Cu13Pt3 (space group Amm2), (111) facet / ML-RPBE / ΔE_ads(CO) at the RPBE level: -1.20 eV
LaRhNdO (space group P4/nmm), (102) surface / ML-RPBE / H adsorption energy (RPBE): -0.58 eV